Estimates for ideal, clean interfaces

P4/nmm Ta2Se(001) on Fm-3m NaBr(100) was studied in ML-predicted r2SCAN+rVV10 (remark: this method failed a lab check: work of separation), where its interface separation energy equals 0.28 J/m^2.

Within ML-predicted r2SCAN+rVV10, a film of tetragonal PdHg(111) on Td-WTe2(001) is found to have an interface separation energy of 0.98 J/m^2.

Within ML-predicted r2SCAN+rVV10, a film of trigonal IrGe4(10-11) on cubic Pd3Sn(110) is found to have an interface separation energy of 2.8 J/m^2.

a film of tetragonal CdSiAs2(110) on trigonal CaMg2N2(10-11) was studied in ML-predicted r2SCAN+rVV10, where its interface separation energy equals 0.85 J/m^2.

a film of hexagonal Zr5Al3C(0001) on hexagonal Zr5Si3(0001) was studied in ML-predicted r2SCAN+rVV10, where its interface separation energy equals 4.1 J/m^2.

a film of trigonal MgBr2(0001) on cubic CdTe(100) was studied in ML-predicted r2SCAN+rVV10, where its interface separation energy equals 0.18 J/m^2.

RuAl(110) on BaO-ended BaTiO3(001) (cubic perovskite structure) was studied in ML-predicted r2SCAN+rVV10 (remark: this method failed a lab check: a work of adhesion's change between two substrates), where its work of interfacial separation per unit area equals 0.75 J/m^2.

Within ML-predicted r2SCAN+rVV10, P-3m1 ZrTe2(0001) on P63/mmc Ru(0001) is found to have an interface separation energy of 1.54 J/m^2.

Within ML-predicted r2SCAN+rVV10, a film of hexagonal Tm(10-11) on rhombohedral Ni3C(01-12) is found to have an interface separation energy of 4.27 J/m^2.

Within ML-predicted r2SCAN+rVV10, a film of cubic Nb3Ge(100) on tetragonal Zr3Te(100) is found to have an interface separation energy of 3.35 J/m^2.

a film of cubic AcH2(110) on orthorhombic BaTiO3(100) was studied in ML-predicted r2SCAN+rVV10 (remark: this method failed a lab check: work of separation), where its interface separation energy equals 2.25 J/m^2.

Fm-3m Rb2SnCl6(111) on Pnnm RuAs2(001) was studied in ML-predicted r2SCAN+rVV10, where its interface separation energy equals 0.65 J/m^2.

Within ML-predicted r2SCAN+rVV10, P-3m1 Ti2O(01-11) on P4/mmm FePt(001) is found to have an interface separation energy of 4.4 J/m^2.

a film of orthorhombic BaZnF4(010) on tetragonal CuGaTe2(110) was studied in ML-predicted r2SCAN+rVV10, where its interface separation energy equals 0.47 J/m^2.

Within ML-predicted r2SCAN+rVV10, Fd-3m ZrW2(100) on Fm-3m Cs2ZrCl6(100) (remark: this method failed a lab check: work of separation) is found to have an interface separation energy of 0.55 J/m^2.

a film of monoclinic BiO2(100) on tetragonal Ba3SiO5(110) was studied in ML-predicted r2SCAN+rVV10, where its interface separation energy equals 1.48 J/m^2.